These calculated values have been blurred a little, so none is exact

crystal	space group	case	theory	remark	result
wurtzite ZnO	-	vacancy-mediated In diffusion on the Zn sublattice, 1- charge state	approximate DFT-HSE06	-	migration energy barrier E_m parallel to the (0 0 1) plane 1.11 eV
polar orthorhombic HfO2	-	Zr hopping between interstitial positions, 2+ charge state, unpaired electrons: 2	approximate DFT-HSE06	The search reached its limit of time before it had tried every likely hop, so a lower path is likelier than usual; r2SCAN's barrier changed by +0.51 eV from the smaller supercell to the larger, so it may not be converged in the cell's size; If the spin changes on the way, to 0 unpaired electrons, the barrier in r2SCAN could be as low as 2.00 eV; If the spin changes on the way, to 0 unpaired electrons, the barrier in HSE06 could be as low as 2.05 eV	migration energy barrier E_m parallel to the (0 1 0) plane 2.85 eV
wurtzite BeO	-	Ni hopping between interstitial positions, 2+ charge state, unpaired electrons: 2	approximate DFT-HSE06	-	migration energy barrier E_m parallel to the (0 0 1) plane 1.19 eV
ordered crystalline InGaZnO4	-	W hopping between interstitial positions, 4+ charge state	approximate DFT-HSE06	In r2SCAN a form with the displaced host atom further from the guest, or the host further rearranged, lies up to 0.8 eV below the lowest compact form	barrier to migration in the [0 1 0] direction 1.35 eV
TiC	Fm-3m	Au migration by the vacancy mechanism, rock-salt, on Ti's site, paired with a vacancy of Ti	approximate DFT-r2SCAN	The search reached its limit of time before it had tried every likely hop, so a lower path is likelier than usual; The C atoms round a vacancy of Ti can bond to each other in many ways, of which a search meets only some	migration barrier for 3D diffusion 6.31 eV
θ-Al2O3	-	vacancy-mediated S diffusion on the O sublattice, 2+ charge state	approximate DFT-r2SCAN	-	barrier to migration in the [0 1 0] direction 2.22 eV
zinc-blende ZnTe	-	vacancy-mediated Cl diffusion on the Te sublattice, 3+ charge state	approximate DFT-r2SCAN	The guest and the vacancy have formal charges of one sign, so they may repel, and be kept together only by the definition; The lowest form's or the saddle's largest moves, in the smaller cell and then in HSE06, add up to over 0.8 Å, so HSE06's value is less sure	migration barrier for 3D diffusion 1.42 eV
rutile GeO2	-	Cl hopping between interstitial positions, 1- charge state	approximate DFT-HSE06	In r2SCAN a form with the displaced host atom further from the guest, or the host further rearranged, lies up to 0.3 eV below the lowest compact form	barrier to migration in the [0 0 1] direction 0.15 eV